ScIn$_{2}$AsSe$_{3}$ [No. 8] | ML-r2SCAN+rVV10 | shear modulus: 20.7 GPa
rubidium molybdate (Rb2MoO4) [C2] | ML-r2SCAN+rVV10 | shear modulus: 11.3 GPa